Predictions of a model fitted to DFT for real and hypothetical materials

crystal  method  valence offset (film less substrate) [eV]
hexagonal MoTe₂(0001) grown on tetragonal AlGaAs₂(112) [zincblende (110)]  ML-r²SCAN+rVV10 with HSE06 band edges  0.27
trigonal MgI₂(0001) grown on cubic BP(110)  ML-r²SCAN+rVV10 with HSE06 band edges  -0.84
rhombohedral NaTlO₂(101̄4) grown on trigonal Hf₂N₂S(011̄1)  ML-r²SCAN+rVV10 with HSE06 band edges  -2.10
cubic GaP(110) grown on cubic InSb(110)  ML-r²SCAN+rVV10 with HSE06 band edges  -0.57
orthorhombic As₂SO₆(001) grown on tetragonal Rb₂CaH₄(001)  ML-r²SCAN+rVV10 with HSE06 band edges  -1.97
P31c Si3N4(10-10) on Pnma CaZrO3(100)  ML-r²SCAN+rVV10 with HSE06 band edges  2.11
P21/c As2Se3(010) on Fm-3m BaSe(100)  ML-r²SCAN+rVV10 with HSE06 band edges  -0.38
cubic La₂Hf₂O₇(110) grown on rock-salt KF(100)  ML-r²SCAN+rVV10 with HSE06 band edges  2.30